Estimates from a network trained on simulations for real and hypothetical materials:

[ML-r2SCAN+SOC] Li2Sr3Si2 (space group Pbcm, no. 57): spin-orbit-induced spin splitting in the valence band = 0.00 meV
[ML-r2SCAN+SOC] KCa3SbO6 (space group R-3c): spin-orbit-induced spin splitting in the valence band = 0.00 meV
[ML-r2SCAN+SOC] Zn2SnGeN4 (space group I-4): spin-orbit-induced spin splitting in the valence band = 0.01 meV
[ML-r2SCAN+SOC] Na4ScTlAg2O8 (space group P2/m): spin-orbit-induced spin splitting in the valence band = 0.00 meV
[ML-r2SCAN+SOC] CaAuSeF (space group Fddd, no. 70): spin-orbit-induced spin splitting in the valence band = 0.00 meV
[ML-r2SCAN+SOC] Ca3ZnTe4 (space group Cmmm): spin-orbit-induced spin splitting in the valence band = 0.00 meV
[ML-r2SCAN+SOC] InGaPb2Br4Cl2 (space group Aea2, no. 41): spin-orbit-induced spin splitting in the valence band = 15.10 meV
[ML-r2SCAN+SOC] Zr2Pd2AlAs (space group I-42d, no. 122): spin-orbit-induced spin splitting in the valence band = 0.70 meV
[ML-r2SCAN+SOC] Ba3Ti4Ta4O21 (space group C2/c): spin-orbit-induced spin splitting in the valence band = 0.00 meV
[ML-r2SCAN+SOC] CuTcS2 (space group P2/m): spin-orbit-induced spin splitting in the valence band = 0.00 meV
[ML-r2SCAN+SOC] KScP2O7 (space group P21/c, no. 14): spin-orbit-induced spin splitting in the valence band = 0.00 meV
[ML-r2SCAN+SOC] Li2SH4 (space group I4/mmm, no. 139): spin-orbit-induced spin splitting in the valence band = 0.00 meV
[ML-r2SCAN+SOC] K4La3BiS8 (space group R-3m, no. 166): spin-orbit-induced spin splitting in the valence band = 0.00 meV
[ML-r2SCAN+SOC] CsCl2F (space group P4/mmm, no. 123): spin-orbit-induced spin splitting in the valence band = 0.00 meV
[ML-r2SCAN+SOC] CaBiTaO5 (space group P21/c): spin-orbit-induced spin splitting in the valence band = 0.00 meV
[ML-r2SCAN+SOC] Ru2SeS3 (space group R-3): spin-orbit-induced spin splitting in the valence band = 0.00 meV